Output of a DFT surrogate for real and hypothetical materials (not first-principles results)

Ba4SnP4 (#19) by ML-r2SCAN+rVV10 -> hole mass 1.4 m_e
CsNbPdOF6 (#14) by ML-r²SCAN -> hole mass 11 m_e
C12H12B2N4 (#14) by ML-r2SCAN+rVV10 -> hole mass 6 m_e
C14H22N2Ca (#63) by ML-r2SCAN+rVV10 -> hole mass 4 m_e
(ZrH4)2ZnF4 (#14) by ML-r2SCAN+rVV10 -> hole mass 1.6 m_e
Mg10Ta14BN31 (R-3m) by ML-HSE06 with spin-orbit coupling where it matters, averaged at 300 K, over all directions -> mean hole mass in HSE06 0.8 mₑ
Cr4Ga3Sn2F21 (#5) by ML-r2SCAN+U -> hole mass 35 m_e
Sr3ZrSe5 (#12) by ML-r2SCAN+rVV10 -> hole mass 0.8 m_e
Sm3Ag9IrSe9O2 (Pnma) by ML-r²SCAN -> hole mass 1.5 m_e
KTm(CN2)2 (I422) by ML-r²SCAN -> hole mass 1.4 m_e
Ba2PbNpO6 (#12) by ML-r²SCAN -> hole mass 3 m_e
Li4Ce3YSe8 (#166) by ML-r²SCAN -> hole mass 31 m_e
ZnSiO3 (#72) by ML-r²SCAN -> hole mass 3 m_e
ZnAlSbS (#160) by ML-r2SCAN+rVV10 -> hole mass 0.4 m_e
Ca3Hf2O7 (#139) by ML-r2SCAN, averaged at 300 K, over all directions -> mean hole mass 1.7 mₑ
Sr3(SeO3)2Cl2 (C2) by ML-r²SCAN -> hole mass 5 m_e
RaSrUO6 (#149) by ML-r²SCAN -> hole mass 4 m_e
CaAu2S2 (#141) by ML-r²SCAN -> hole mass 0.7 m_e
Ba2Y2CuNiO8 (P-1) by ML-r²SCAN -> hole mass 1.6 m_e
Fr4Cs2Tc3Br18 (#225) by ML-r2SCAN+rVV10 -> hole mass 4 m_e
K8Pb3MgCl16 (C2/m) by ML-r2SCAN+rVV10 -> hole mass 4 m_e
Li2CdBi2Pt2S10 (#2) by ML-r²SCAN -> hole mass 1.3 m_e
Ba16NbP7O24N8 (Cm) by ML-r²SCAN -> hole mass 7 m_e
Na4PN3 (Cc) by ML-r²SCAN -> hole mass 5 m_e